Surrogate-model predictions

Within ML-predicted HSE06, W on In's site next to interstitial In in cubic In2O3 is found to have a binding energy in the neutral charge state of 0.25 eV.
Diffusing Mo interstitials with charge +3 in GeO2 (α-quartz) was studied in ML-predicted r2SCAN, where its hopping barrier for long-range diffusion equals 1.12 eV.
Migration of interstitial Ti in ZrO2 (P42/nmc) (tetragonal, charge +4) was studied in ML-estimated HSE06, where its rate-limiting migration barrier equals 2.5 eV.
The 1NN complex of As substituting for Si with substitutional Zn on the Si site in α-quartz SiO2 was studied in surrogate HSE06 (remark: shallow levels aren't counted), where its E(+1/0) − E_VBM equals 0.86 eV.
A single Hf atom replacing Ga next to the Li_Ga substitutional defect in wurtzite GaN was studied in ML-predicted HSE06, where its binding energy of the pair in charge state -1 equals 1.19 eV.
Within surrogate HSE06, In at a Ti site paired with Li on the Ti site in rutile TiO2 is found to have a binding energy for E_F pinned at the host's own trapped hole's level of 0.5 eV.
The Sb_Si-Sc_Si pair in zinc-blende SiGe (an ordered alloy) was studied in ML-estimated HSE06, where its neutral complex dissociation energy equals 1.32 eV.
Be replacing an Al atom beside As replacing a N atom in wurtzite AlN (P63mc) was studied in surrogate HSE06 (remark: shallow levels aren't counted), where its transition level below conduction band (0/-1) equals 3.31 eV.
Be in place of one Ga atom beside Ba replacing a Ga atom in beta-Ga2O3 (C2/m) was studied in surrogate HSE06, where its binding energy for all-neutral constituents equals 1.44 eV.
Within ML-estimated HSE06, Bi occupying one Ge site next to an extra K atom between lattice sites in diamond-cubic Ge (remark: shallow levels aren't counted) is found to have a +2/0 thermodynamic level (from VBM) of 0.62 eV.
The Te_O-V_O pair [0] in La2O3 (P-3m1) (hexagonal) was studied in surrogate HSE06, where its hopping barrier for long-range diffusion equals 3.12 eV.
Within ML-HSE06, a complex of the Ni interstitial and one S atom in place of a host N atom at nearest-neighbour separation in orthorhombic Si2N2O is found to have a pair binding energy at total charge +1 of 0.29 eV.
Within ML-HSE06, Al on Ti's site next to W on Ti's site in tetragonal SrTiO3 is found to have a charge-conserving binding energy for Al_Ti(-1) + W_Ti(+1) → Al_Ti–W_Ti(0) of -0.01 eV.
A single B atom replacing Ga and an interstitial Na atom on neighbouring sites in zinc-blende GaAs (F-43m) was studied in ML-predicted HSE06, where its binding energy associated with B_Ga(0) + Na_i(+1) → B_Ga–Na_i(+1) equals -0.09 eV.
A single Hf vacancy directly beside I at a site normally held by O in hafnon, HfSiO4 was studied in surrogate HSE06, where its binding energy with pair and constituents neutral equals 9.39 eV.
The N vacancy next to a vacancy left by a missing Si atom in β-Si3N4 was studied in ML-estimated HSE06 (remark: shallow levels aren't counted), where its position of the +1/0 level above the VBM equals 0.93 eV.
Ti on the In sublattice directly beside an interstitial Cr atom in zinc-blende InP (F-43m) was studied in estimated HSE06 (remark: shallow levels aren't counted), where its ε(+1/0) above the valence band maximum equals 1.17 eV.
Within ML-predicted HSE06, Y on the Hf site paired with a F interstitial in o-HfO2 (Pca21) is found to have a stabilization energy of the pair in Y_Hf(0) + F_i(+1) → Y_Hf–F_i(+1) of 0.95 eV.
Within ML-predicted HSE06, the Na_i defect in the first coordination shell of S at a site normally held by O in wurtzite ZnO (P63mc) is found to have a binding energy evaluated at mid-gap of 0.11 eV.
The S interstitial with charge 0 in YF3 (orthorhombic) was studied in ML-estimated r2SCAN, where its migration enthalpy equals 0.63 eV.
C_int in charge state +2 in garnet Y3Al5O12 was studied in ML-r2SCAN, where its migration energy equals 1.25 eV.
Within surrogate HSE06, the Cl_O-H_i complex in B1 MgO is found to have a pair binding energy for a Fermi level at mid-gap of -0.1 eV.
Within ML-predicted HSE06, a zinc atom occupying an yttrium site paired with interstitial nitrogen in cubic Y2O3 is found to have a binding energy (Fermi level at mid-gap) of 0.78 eV.
Within ML-predicted r2SCAN, interstitial Bi with charge +1 in WSe2 (P63/mmc) (bulk 2H) is found to have a migration energy of 1.36 eV.
Within ML-predicted r2SCAN, vacancy-mediated Nb_Si (V_Si partner), q = +2 in SiC (P63mc) (4H) is found to have an activation energy for migration of 5.26 eV.
Within ML-predicted HSE06, the Al_C-Sb_C complex in diamond (remark: shallow levels aren't counted) is found to have a E_C − ε(+1/0) of 3.53 eV.
An extra Cr atom between lattice sites paired with a vacant Al site at nearest-neighbour distance in zinc-blende AlAs (F-43m) was studied in surrogate HSE06, where its pair binding energy (v_Al(-2) + Cr_i(+1) → v_Al–Cr_i(-1)) equals 2.45 eV.
Within estimated HSE06, the Ba_Ca-C_i complex in fluorite CaF2 is found to have a fixed-charge binding energy for Ba_Ca(0) + C_i(0) → Ba_Ca–C_i(0) of 0.31 eV.
Within estimated HSE06, Sc on In's site next to a vacancy of O in InGaZnO4 (P2/m) (an ordered alloy) (remark: shallow levels aren't counted) is found to have a position of the +2/0 level above the VBM of 2.64 eV.
A complex of lithium in place of one aluminum atom and substitutional scandium on the aluminum sublattice in sapphire (Al2O3) was studied in ML-estimated HSE06 (remark: shallow levels aren't counted), where its -1/-2 level relative to the VBM equals 1.62 eV.
Yttrium in place of one tin atom beside substitutional hafnium on the tin sublattice in alpha-SnO was studied in ML-HSE06, where its binding energy (Fermi level at mid-gap) equals 0.03 eV.
As on Be's site next to interstitial Na in wurtzite BeO was studied in surrogate HSE06 (remark: shallow levels aren't counted), where its transition level above valence band (-2/-4) equals 9.37 eV.